tetragonal Ag2InSc (space group I4mm) by ML-r²SCAN => ωp 4.2 eV
Lu2Ni2SbSeS4 (space group Pm) by ML-r²SCAN => ωp 1.8 eV
monoclinic CoSn3Zn2 (space group Cm) by ML-r²SCAN => ωp 3.9 eV
tetragonal Mg4OTe2 (space group I4/mmm) by ML-r2SCAN+rVV10 => ωp 3.0 eV
Sn2Mn7 (space group C2/m) by ML-r²SCAN => ωp 2.2 eV
hexagonal Ge3Y2Zn6 (space group P-62m) by ML-r²SCAN => ωp 2.0 eV
rhombohedral AuNi2Sb4 (space group R-3m) by ML-r²SCAN => ωp 5.2 eV
orthorhombic B4Nb2Ta (space group Immm) by ML-r²SCAN => ωp 5.8 eV
Sc6AsP3O2 (space group C2/m) by ML-r²SCAN => ωp 3.7 eV
rhombohedral Sb7Te (space group R3m) by ML-r²SCAN => ωp 4.7 eV
rhombohedral F6RbRu2 (space group R-3m) by ML-r²SCAN => ωp 0.8 eV
orthorhombic Ge4IrLa2Rh (space group Amm2) by ML-r²SCAN => ωp 4.2 eV